Compound & Space group & Case & Functional & Conduction band minimum below the vacuum level [eV] \\
\hline
Sr2LaCuF9(001) & Pnma & from the bulk band edges & ML-HSE06 hybrid DFT & 3.66 \\
Sr5Ga6O14(010) & P21/c & from the bulk band edges & ML-r2SCAN meta-GGA & 2.03 \\
Y2AlO4(100) & Pbam & from the bulk band edges & ML-r2SCAN meta-GGA & 2.07 \\
Ni6MnO8 & Fm-3m & (100) surface, from the bulk band edges & ML-HSE06 hybrid DFT & 2.88 \\
In6S7 (hexaindium heptasulfide) & P21/m & (10-2) surface, from the bulk band edges & ML-HSE06 hybrid DFT & 4.47 \\
ReC4O4Cl(111) & P21/c & from the bulk band edges & ML-HSE06 hybrid DFT & 3.57 \\
Mn6Zn4Si5S20(11-3) & P-1 & from the bulk band edges & ML-HSE06 hybrid DFT & 3.56 \\
La3AuGeS7(11-20) & P63 & from the bulk band edges & ML-r2SCAN meta-GGA & 2.94 \\
ZnC2O4 (zinc oxalate) & Pmna & (001) surface, from the bulk band edges & ML-r2SCAN meta-GGA & 4.20 \\
Rb3PO4 (rubidium phosphate) & P63 & (11-20) surface, from the bulk band edges & ML-HSE06 hybrid DFT & -0.61 \\
Ti4Sb2O11 & C2/c & (110) surface, from the bulk band edges & ML-HSE06 hybrid DFT & 3.65 \\
Ga3InS6(010) & Cmc21 & from the bulk band edges & ML-HSE06 hybrid DFT & 4.48 \\